1. amorphous Ta54Te46 oxide: ML-r2SCAN+rVV10 (remark: a learned potential made the glass) formation energy per atom (E_form) -2.21 eV atom⁻¹
2. ordered Zr0.25Ti0.75C (Pm-3m, #221), neutral V(C) defect, carbon-rich environment: ML-DFT (r2SCAN) formation enthalpy 0.42 eV